# Neural-network predictions for possibly hypothetical materials

ML-r2SCAN+rVV10 run on a-In–P–Te–Se (26 at.% In, 25 at.% P, 21 at.% Te and 28 at.% Se) (remark: a learned potential made the glass) finished: Young's modulus = 29.8 GPa
ML-r2SCAN+rVV10 run on a-Sr–As–Se (43 at.% Sr, 17 at.% As and 40 at.% Se) (remark: a learned potential made the glass) finished: Young's modulus = 36.0 GPa
ML-r2SCAN+rVV10 run on amorphous Al56Ta23Se21 oxide (remark: a learned potential made the glass) finished: Young's modulus = 99 GPa
ML-r2SCAN+rVV10 run on a-Ag–La–Te–S (30 at.% Ag, 28 at.% La, 30 at.% Te and 12 at.% S) (remark: a learned potential made the glass) finished: Young's modulus = 43.6 GPa
ML-r2SCAN+rVV10 run on a-Si0.56Al0.28Ca0.16Ox (remark: a learned potential made the glass) finished: Young's modulus = 77 GPa
ML-r2SCAN+rVV10 run on amorphous Hf81Sc19 oxynitride with 34% N (remark: a learned potential made the glass) finished: Young's modulus = 159 GPa
ML-r2SCAN+rVV10 run on a-La0.33Nb0.27Ti0.2Ta0.2Ox (remark: a learned potential made the glass) finished: Young's modulus = 87 GPa
ML-r2SCAN+rVV10 run on amorphous B52Si38P10 oxide (remark: a learned potential made the glass) finished: Young's modulus = 39.2 GPa
ML-r2SCAN run on amorphous Fe–Co–B alloy (69 at.% Fe, 12 at.% Co and 19 at.% B) (remark: a learned potential made the glass; the modulus is about 15% above a fully relaxed glass's) finished: Young's modulus = 175 GPa
ML-r2SCAN+rVV10 run on a-In–Ge–Sb–Se (4 at.% In, 14 at.% Ge, 28 at.% Sb and 54 at.% Se) (remark: a learned potential made the glass) finished: Young's modulus = 22.1 GPa
ML-r2SCAN+rVV10 run on amorphous Sn52La31Co17 oxide (remark: a learned potential made the glass) finished: Young's modulus = 100 GPa
ML-r2SCAN run on amorphous Ti–Ca alloy (55 at.% Ti and 45 at.% Ca) (remark: a learned potential made the glass; the modulus is about 15% above a fully relaxed glass's) finished: Young's modulus = 30.4 GPa
ML-r2SCAN+rVV10 run on a-Ge–Te–S (39 at.% Ge, 57 at.% Te and 4 at.% S) (remark: a learned potential made the glass) finished: Young's modulus = 24.4 GPa
ML-r2SCAN run on amorphous Fe–Nb–Co alloy (59 at.% Fe, 21 at.% Nb and 20 at.% Co) (remark: a learned potential made the glass; the modulus is about 15% above a fully relaxed glass's) finished: Young's modulus = 147 GPa
ML-r2SCAN+rVV10 run on a-Nb0.68Sn0.32Ox (remark: a learned potential made the glass) finished: Young's modulus = 82 GPa
ML-r2SCAN+rVV10 run on a-Zr–Pb–Se–S (29 at.% Zr, 10 at.% Pb, 28 at.% Se and 33 at.% S) (remark: a learned potential made the glass) finished: Young's modulus = 44.5 GPa
ML-r2SCAN+rVV10 run on a-Zn–Sn–Se (10 at.% Zn, 8 at.% Sn and 82 at.% Se) (remark: a learned potential made the glass) finished: Young's modulus = 17.0 GPa
ML-r2SCAN+rVV10 run on a-Ge–Te–Se (24 at.% Ge, 20 at.% Te and 56 at.% Se) (remark: a learned potential made the glass) finished: Young's modulus = 15.1 GPa
ML-r2SCAN+rVV10 run on amorphous Zr56Si39B5 oxynitride with 55% N (remark: a learned potential made the glass) finished: Young's modulus = 145 GPa
ML-r2SCAN+rVV10 run on a-Ga–Ge–As (28 at.% Ga, 27 at.% Ge and 45 at.% As) (remark: a learned potential made the glass) finished: Young's modulus = 63 GPa
ML-r2SCAN+rVV10 run on a-La0.58Al0.33Si0.09Ox (remark: a learned potential made the glass) finished: Young's modulus = 86 GPa
ML-r2SCAN+rVV10 run on amorphous Si90Ba10 oxynitride with 50% N (remark: a learned potential made the glass) finished: Young's modulus = 127 GPa
ML-r2SCAN+rVV10 run on amorphous silicon boron oxynitride (Si0.66B0.34O0.261N1.046) (remark: a learned potential made the glass) finished: Young's modulus = 196 GPa
ML-r2SCAN+rVV10 run on amorphous Ta48B24Co20Hf8 oxide (remark: a learned potential made the glass) finished: Young's modulus = 84 GPa
ML-r2SCAN+rVV10 run on a-Zn0.45In0.21Ga0.18Sn0.16Ox (remark: a learned potential made the glass) finished: Young's modulus = 107 GPa
ML-r2SCAN run on a-Ni–Ge (15 at.% Ni and 85 at.% Ge) (remark: a learned potential made the glass; the modulus is about 15% above a fully relaxed glass's) finished: Young's modulus = 78 GPa
ML-r2SCAN run on amorphous Fe–Nb–P alloy (81 at.% Fe, 9 at.% Nb and 10 at.% P) (remark: a learned potential made the glass; the modulus is about 15% above a fully relaxed glass's) finished: Young's modulus = 144 GPa
ML-r2SCAN+rVV10 run on a-InGaLaOx (In:Ga:La = 48:32:20) (remark: a learned potential made the glass) finished: Young's modulus = 98 GPa
ML-r2SCAN+rVV10 run on amorphous As74Lu26 oxide (remark: a learned potential made the glass) finished: Young's modulus = 57 GPa
ML-r2SCAN+rVV10 run on La22Mg13.6Si8.4O41.5N14.6 glass (remark: a learned potential made the glass) finished: Young's modulus = 91 GPa
ML-r2SCAN+rVV10 run on amorphous yttrium hafnium oxynitride (Y0.82Hf0.18O0.986N0.403) (remark: a learned potential made the glass) finished: Young's modulus = 113 GPa
ML-r2SCAN run on amorphous cobalt-strontium alloy (90 at.% Co and 10 at.% Sr) (remark: a learned potential made the glass; the modulus is about 15% above a fully relaxed glass's) finished: Young's modulus = 99 GPa